Estimates for ideal, clean interfaces

a Ta (110)/Si₃N₄ (10−10) (α-silicon nitride type) stack was studied in estimated r2SCAN+rVV10 (remark: this method failed its lab check), where its interfacial work of separation equals 3.4 J/m^2.
Within estimated r2SCAN+rVV10, I4/mcm Zr2Si(001) on Pm-3m Mg3NF3(100) (remark: this method failed a lab check: work of separation) is found to have an interfacial work of separation of 1.7 J/m^2.
Pm-3n V3Sn(100) on P63/mmc Hf2S(0001) was studied in estimated r2SCAN+rVV10, where its interfacial work of separation equals 3.7 J/m^2.
Fm-3m Rh (111) on an I4₁/amd TiO₂ (112) substrate was studied in estimated r2SCAN+rVV10 (remark: this method failed a lab check: work of separation), where its interfacial work of separation equals 1 J/m^2.
R-3m LiPb (11-20) on a P4₂/nmc HfO₂ (001) substrate was studied in estimated r2SCAN+rVV10 (remark: this method failed a lab check: work of separation), where its interfacial work of separation equals 0.9 J/m^2.
Within estimated r2SCAN+rVV10, Fm-3m Co(100) on P4/mmm PdHg(110) is found to have an interfacial work of separation of 2.8 J/m^2.
P6₃/mmc Ti₂AlN (0001) on a R-3m KPrO₂ (10-14) substrate was studied in estimated r2SCAN+rVV10 (remark: this method failed a lab check: work of separation), where its interfacial work of separation equals 1 J/m^2.
Within estimated r2SCAN+rVV10, Pm-3m PrB6(111) on P-3m1 Ba5Ta4O15(0001) (remark: this method failed a lab check: work of separation) is found to have an interfacial work of separation of 0.8 J/m^2.
Within estimated r2SCAN+rVV10, Cmc2₁ BaMgF₄ (010) on a Pbam Bi₂Al₄O₉ (100) substrate is found to have an interfacial work of separation of 0.8 J/m^2.
Pm-3n Nb₃Ge (111) on a Pm-3m TmTl (100) substrate was studied in estimated r2SCAN+rVV10, where its interfacial work of separation equals 3.1 J/m^2.
P-6m2 ZrTe (10-10) on a Cmcm TaB (111) substrate was studied in estimated r2SCAN+rVV10, where its interfacial work of separation equals 1.4 J/m^2.
Within estimated r2SCAN+rVV10, P6₃/mcm Ti₅Si₃ (0001) on a P6/mmm YGa₂ (0001) substrate is found to have an interfacial work of separation of 3.4 J/m^2.
Within estimated r2SCAN+rVV10, P6/mmm LaGa₂ (0001) on a P6₃/mmc BN (0001) substrate (remark: this method failed a lab check: work of separation) is found to have an interfacial work of separation of 0.6 J/m^2.
Fm-3m Pb(111) on P63/mmc Mg(10-11) was studied in estimated r2SCAN+rVV10, where its interfacial work of separation equals 1.3 J/m^2.
a Cu (001)/BaO-terminated cubic perovskite-type BaZrO₃ (001) stack was studied in estimated r2SCAN+rVV10 (remark: this method failed a lab check: a work of adhesion's change between two substrates), where its interfacial work of separation equals 0.8 J/m^2.
P2₁/m HfS₃ (001) on a Fm-3m Na₂Te (111) substrate was studied in estimated r2SCAN+rVV10, where its interfacial work of separation equals 0.3 J/m^2.
R-3m Y₂C (0001) on a P6₃/mmc Os (0001) substrate was studied in estimated r2SCAN+rVV10, where its interfacial work of separation equals 3.8 J/m^2.
Fm-3m NbC (100) on a P4₂/mnm MgSb₂O₆ (100) substrate was studied in estimated r2SCAN+rVV10 (remark: this method failed a lab check: work of separation), where its interfacial work of separation equals 1.9 J/m^2.
Pnma Ru₄Si₃ (010) on a R-3 ZnSnF₆ (01-12) substrate was studied in estimated r2SCAN+rVV10 (remark: this method failed a lab check: work of separation), where its interfacial work of separation equals 0.6 J/m^2.
Within estimated r2SCAN+rVV10, Fm-3m Ir(100) on P-62m TaN(11-20) is found to have an interfacial work of separation of 3.3 J/m^2.
Fm-3m Au (111) on a P6₃/mmc C (0001) substrate was studied in estimated r2SCAN+rVV10, where its interfacial work of separation equals 0.5 J/m^2.
I4/mcm Ta₂Ni (110) on a Pm-3m AuZn (100) substrate was studied in estimated r2SCAN+rVV10, where its interfacial work of separation equals 3.9 J/m^2.
Within estimated r2SCAN+rVV10, P6₃/mmc V₂AlC (0001) on a P4/nmm LiOH (001) substrate (remark: this method failed a lab check: work of separation) is found to have an interfacial work of separation of 0.6 J/m^2.
Within estimated r2SCAN+rVV10, I4/mmm La₂O₂Te (101) on a R-3m RbYS₂ (11-20) substrate is found to have an interfacial work of separation of 0.8 J/m^2.
Within estimated r2SCAN+rVV10, Pnma Ru4Si3(001) on Fddd RuAl2(101) (remark: this method failed a lab check: work of separation) is found to have an interfacial work of separation of 3.7 J/m^2.
Pnnm Bi₂O₂S (110) on a R-3m CaUO₄ (01-12) substrate was studied in estimated r2SCAN+rVV10, where its interfacial work of separation equals 0.4 J/m^2.
R-3m TlErS₂ (0001) on a Pnma BaCu₂S₂ (101) substrate was studied in estimated r2SCAN+rVV10, where its interfacial work of separation equals 0.6 J/m^2.
Cmcm SrSn (010) on a P2₁2₁2 Pd₇Se₄ (010) substrate was studied in estimated r2SCAN+rVV10, where its interfacial work of separation equals 1.9 J/m^2.
Pm-3m YAg (100) on a Fm-3m CaTe (100) substrate was studied in estimated r2SCAN+rVV10 (remark: this method failed a lab check: work of separation), where its interfacial work of separation equals 1 J/m^2.
Fm-3m Rb₂O (110) on a F-43m AlAs (110) substrate was studied in estimated r2SCAN+rVV10, where its interfacial work of separation equals 1.2 J/m^2.
Within estimated r2SCAN+rVV10, Fm-3m Ag (111) on an I-4 Zr₃Te (101) substrate is found to have an interfacial work of separation of 1.9 J/m^2.
Within estimated r2SCAN+rVV10, P6₃/mmc Os (0001) on an Im-3m Nb (110) substrate is found to have an interfacial work of separation of 5.7 J/m^2.